Machine-learning estimates, not calculations

When Ti₃InN(100) (Pm-3m) covered by Tb(10-10) (P6₃/mmc) is calculated with ML-predicted r2SCAN+rVV10, the work of separation is 2.6 J m⁻².

We ran ML-predicted r2SCAN+rVV10 on MgSiAs₂(110) (I-42d) covered by Pd₇Se₄(110) (P2₁2₁2) (remark: this method failed a lab check: work of separation) and found that its work of separation is 1.6 J m⁻².